formula	method	remark	result
non-crystalline GeO2–Al2O3 (69.3 mol% GeO2, 30.7 mol% Al2O3)	ML-HSE06	a learned potential made the glass	predicted gap with tail states 4.75 eV
amorphous Sb83Sr17 oxynitride with 10% N	ML-HSE06	a learned potential made the glass	predicted gap with tail states 3.10 eV
amorphous Si60Al24Y16 oxynitride with 20% N	ML-HSE06	a learned potential made the glass	predicted gap with tail states 4.75 eV
amorphous Y45Al29Si15Ta11 oxide	ML-HSE06	a learned potential made the glass	predicted gap with tail states 5.31 eV
non-crystalline Ta0.78Si0.17Sr0.03Y0.02O1.86N0.33	ML-r²SCAN	a learned potential made the glass	predicted gap with tail states 2.95 eV
non-crystalline Y0.46Mg0.27Ge0.27O0.93N0.38	ML-r²SCAN	a learned potential made the glass	predicted gap with tail states 2.93 eV
amorphous Ga24Sb13As18Se22Te23	ML-r2SCAN+D3	a learned potential made the glass	predicted gap without tail states 1.38 eV
amorphous Sb83La17 oxide	ML-HSE06	a learned potential made the glass	predicted gap with tail states 3.69 eV
non-crystalline SiO2-MgO (molar ratio 86:14)	ML-HSE06	a learned potential made the glass	predicted gap with tail states 5.79 eV
non-crystalline SiO2–La2O3–Ta2O5 (59.2 mol% SiO2, 28.2 mol% La2O3, 12.7 mol% Ta2O5)	ML-r²SCAN	a learned potential made the glass	predicted gap with tail states 4.27 eV
non-crystalline Te36Ge31Se23Ga10	ML-r2SCAN+D3	a learned potential made the glass	predicted gap without tail states 1.16 eV
amorphous Si75Mg25 oxynitride with 8% N	ML-HSE06	a learned potential made the glass	predicted gap with tail states 4.91 eV
non-crystalline Se43S23Ge16Si10Sb8	ML-r2SCAN+D3	a learned potential made the glass	predicted gap without tail states 2.02 eV
amorphous Si67Al33 oxynitride with 19% N	ML-r²SCAN	a learned potential made the glass	predicted gap with tail states 3.90 eV
amorphous Ge16Sb24Si13Se26Te21	ML-HSE06	a learned potential made the glass	predicted gap without tail states 1.56 eV
non-crystalline Al2O3-SiO2 (molar ratio 66.7:33.3)	ML-HSE06	a learned potential made the glass	predicted gap with tail states 5.41 eV
non-crystalline As39Sb25Se19Te17	ML-r2SCAN+D3	a learned potential made the glass	predicted gap without tail states 1.15 eV
amorphous Si62Sc15La13Ti10 oxide	ML-HSE06	a learned potential made the glass	predicted gap with tail states 4.95 eV
amorphous Si45Ta44Al11 oxynitride with 11% N	ML-HSE06	a learned potential made the glass	predicted gap with tail states 4.03 eV
non-crystalline Se49Ga28Te15As8	ML-r2SCAN+D3	a learned potential made the glass	predicted gap without tail states 1.50 eV
non-crystalline Si0.51Al0.42Sr0.07O1.05N0.45	ML-r²SCAN	a learned potential made the glass	predicted gap with tail states 3.51 eV
amorphous Sb70Y30 oxide	ML-r²SCAN	a learned potential made the glass	predicted gap with tail states 2.85 eV
amorphous Ta65As35 oxide	ML-HSE06	a learned potential made the glass	predicted gap with tail states 4.58 eV
non-crystalline SiO2–Sc2O3–Al2O3 (71 mol% SiO2, 22.6 mol% Sc2O3, 6.5 mol% Al2O3)	ML-r²SCAN	a learned potential made the glass	predicted gap with tail states 4.31 eV